## BaSrTiSiP4 [I-4]
ML-r²SCAN results
electronic permittivity: 10.1

## Bi2SrSnO6 [R3]
ML-HSE06 results
electronic permittivity: 4.69

## MgTiPt [P-3m1]
ML-r²SCAN results
energy of formation: -0.73 eV per atom

## Sc8Ga2CoNi3Ir5 [P312]
ML-r²SCAN results
plasma frequency: 2.77 eV

## gallium-antimony-tellurium-selenium glass (15 at.% Ga, 12 at.% Sb, 46 at.% Te and 27 at.% Se)
ML-r²SCAN+D3 results
remark: a learned potential made the glass
formation energy: -0.17 eV/atom

## CuSc2NbS4 [Cmcm]
ML-r²SCAN results
bulk modulus: 105 GPa

## amorphous Al66Y22Sb12 oxide
ML-r²SCAN results
remark: a learned potential made the glass
formation energy: -3.07 eV/atom

## NaSc2S3 [P6_3/mmc]
ML-HSE06 results
estimated band gap: 0.00 eV

## trigonal CaMg2Sb2(10-11)/cubic PbSe(110) stack
ML-r²SCAN+rVV10 with HSE06 band edges results
valence offset (film less substrate): 0.54 eV

## P4/nmm LaOF(100) on P4/nmm BiOBr(001)
ML-r²SCAN+rVV10 with HSE06 band edges results
valence offset (film less substrate): 1.77 eV

## Ca7Pm3Y4Te (221) surface [P-4b2]
ML-r²SCAN+rVV10 results
work function: 3.01 eV

## RbPuV2O8 [Pm]
ML-r²SCAN+U results
hole mass: 8.5 m_e

## amorphous Si27Hf39Se34
ML-r²SCAN results
remark: a learned potential made the glass
static dielectric constant: 17.2

## Pb10Sb3Te3 (0001) surface [P-62m]
ML-RPBE results
adsorption energy of Cl by RPBE: -0.48 eV

## KAlTe2 [C2/c], Sb-for-Te substitution
ML-r²SCAN+rVV10 with HSE06 band edges results
remark: further charges may be stable
transition level above valence band (0/-1): 1.14 eV

## TiCu on top of 3C-SiC(100)
ML-r²SCAN results
interface energy: 1.03 J/m²

## EuCuBi [P63/mmc]
ML-r²SCAN+rVV10 results
plasma frequency: 1.48 eV

## In0.1875Al0.8125As0.0625P0.9375/Al0.125Ga0.875As0.5P0.5, (001) orientation, at the in-plane lattice constant of In0.1875Al0.8125As0.0625P0.9375
ML-HSE06 with spin–orbit coupling results
remark: this method failed a lab check
hole barrier from the first layer into the second: -0.62 eV

## Ir2ScBi (102) surface [P4/mmm]
ML-RPBE results
adsorption energy of CO by RPBE: -1.71 eV

## amorphous SiO2/HfO2 stack with an oxide layer whose cations are 75% phosphorus and 25% cerium
ML-r²SCAN results
remark: a learned potential made the glass; this method failed a lab check; the HfO2 is largely crystalline
threshold shift: -0.635 V

## 4H-SiC with a Ta0.8Si0.2O1.6 overlayer
ML-r²SCAN with hybrid band edges results
remark: a learned potential made the glass; this method failed a lab check
electron barrier: 0.42 eV

## ordered Hf0.25Ti0.75N [Pm-3m]
ML-r²SCAN results
mean linear thermal expansion at 300 K: 7.8 ppm/K

## orthorhombic CoAsS(010)/tetragonal AgTcO4(001) stack
ML-r²SCAN+rVV10 with HSE06 band edges results
valence offset (film less substrate): 1.32 eV

## PbScIO6 [R-3c], 300 K
ML-r²SCAN results
isotopically pure lattice thermal conductivity: 2.67 W/(m K)

## Gd3TaNi12Ag4B16 [P4_2/nmc]
ML-r²SCAN results
energy of formation: -0.38 eV per atom

## KNaLa16Ge8Te9 (0001) surface [P3m1]
an ML model of the study of adsorption in HSE06+D4 (starting from r²SCAN's structures) results
adsorption energy of S by HSE06+D4: -1.39 eV

## La4Si3O12 [R-3]
ML-r²SCAN results
electronic permittivity: 3.81

## GeC2N6H12F6 [C2/m]
ML-r²SCAN+rVV10 results
estimated band gap: 5.32 eV

## Cu2ZnGeS4 (copper zinc germanium sulfide) [I-4], Sb-for-Ge substitution
ML-r²SCAN with HSE06 band edges results
remark: further charges may be stable
transition level above valence band (0/-1): 1.33 eV

## MgAs2O6 [P-31m]
ML-r²SCAN, without spin-orbit coupling, over all directions results
mean electron mass: 0.39 electron masses

## Ba3In(BO3)3 [R-3]
ML-r²SCAN results
electronic permittivity: 3.25

## Ba2NbMoN5 (010) surface [Cmc2_1], from the bulk band edges
ML-HSE06 results
ionization potential: 5.71 eV